A fitted model's guesses for possibly hypothetical materials (not first-principles results).

[ML-r2SCAN+rVV10] monoclinic Ca8La4Te6Ir3S3 (#10), (011) slab: electron work function = 3.29 eV
[ML-r2SCAN with HSE06 band edges] BaPt2S3 (P41212), Mn on Pt's site, in the growth that favours it most (remark: further charges may be stable): defect formation energy at mid-gap = 0.54 eV
[ML-GGA-PBEsol] hexagonal Ti2RhN (#194): resistivity ρ at 300 K = 33.2 uOhm cm
[ML-HSE06+SOC] In0.1875Al0.1875Ga0.625N/Ga0.1875Al0.8125N heterojunction, coherently strained to (0001)-oriented ZnO (remark: this method failed a lab check): conduction-band edge of Al0.8125Ga0.1875N above that of In0.1875Al0.1875Ga0.625N = 1.23 eV
[ML-r2SCAN+rVV10 with HSE06 band edges] InGa3N4(010) [Cm] [wurtzite (11-20)] covered by CaHCl(001) [P4/nmm]: valence-band edge of CaHCl above that of InGa3N4 = -1.58 eV
[ML-HSE] orthorhombic PaTa3Zn4F28 (#64), (001) slab, from the bulk band edges: E_vac − E_VBM = 11.37 eV
[ML-r2SCAN+rVV10] orthorhombic Rh3Bi14 (#70): estimated band gap Eg = 0.00 eV
[ML-r2SCAN with HSE06 band edges] film of AuGa on Si(111) (remark: this method failed a lab check): n-SBH = 0.74 eV
[ML-r²SCAN] BaCoNiAs2 (I-4m2), (001) surface: surface energy γ = 0.73 J/m2
[ML-r²SCAN] Zr3V/a-HfO2 gate stack (remark: a learned potential made the glass; this method failed a lab check): effective metal work function = 3.53 eV
[ML-r²SCAN] a-In11Ge21Te32Se36 (at.%) (remark: a learned potential made the glass): zero-frequency dielectric constant = 18.1
[ML-r²SCAN] hexagonal TiPdSb (#189): plasma frequency = 1.34 eV
[ML-r2SCAN with HSE06 band edges] BaSi6 on Si(001), with segregated Ga (remark: this method failed a lab check): n-SBH = 0.65 eV
[ML-r²SCAN] Li6Eu3Si4Se12S2 (P-1), (001) surface: surface energy γ = 0.31 J/m2
[ML-HSE06 on a learned potential's paths] monoclinic scandium disilicate (Sc2Si2O7) (#12), Vac(Sc) migration, ion charge: 3, path: the easiest: migration barrier = 1.70 eV
[ML-r2SCAN+rVV10] rhombohedral bismuth triiodide (BiI3) (#148): bulk modulus = 12.7 GPa
[ML-HSE] Ag2CdGeSe4 (I-42m), Ag vacancy (remark: further charges may be stable): acceptor ionization energy (-/0) = 0.06 eV
[ML-GGA-PBEsol] orthorhombic As3Si2 (#51), (011) slab: surface energy γ = 0.41 J/m2
[ML-r²SCAN] film of AuGa2 on InAlAs2(001): interfacial energy γ = 0.57 J/m2
[an ML model of a dielectric-dependent hybrid+SOC] AgNbO3/BaSnO3 heterojunction, coherently strained to (001)-oriented LaAlO3 (remark: this method failed a lab check): conduction-band edge of BaSnO3 above that of AgNbO3 = 0.40 eV
[ML-RPBE] cubic TiCr2Al (#225), (110) slab: DFT-RPBE adsorption energy E_ads of H = -0.79 eV
[ML-r²SCAN] cubic ZrCo3Ni4B4 (#225): formation energy = -0.36 eV per atom
[ML-r2SCAN+rVV10] a-C71H5Si24 (2.656 g/cm3) (remark: a learned potential made the glass): E = 262 GPa
[ML-r2SCAN+rVV10 with HSE06 band edges] La2SiO5(010) [P2_1/c] contacted by FePt(001) [P4/mmm] (remark: this method failed a lab check): n-SBH = 2.17 eV